Properties predicted by machine learning for known or invented materials (not simulated directly).

[ML-DFT-r2SCAN] ScNi2Ga in contact with Si(001): γ_int = 0.00 J m⁻²
[ML-r2SCAN+rVV10] amorphous In0.5Al0.29Ga0.21O1.5 (remark: a learned potential made the glass): elastic modulus = 116 GPa
[ML-r2SCAN+rVV10 with HSE06 band edges] Al2TeS2 (space group R3m), interstitial Te, in the growth that favours it most (remark: further charges may be stable): formation energy for E_F in the middle of the band gap = 2.57 eV
[ML-r2SCAN+U+rVV10] CaCo7O14 (space group P-3, no. 147): heat of formation = -1.16 eV atom⁻¹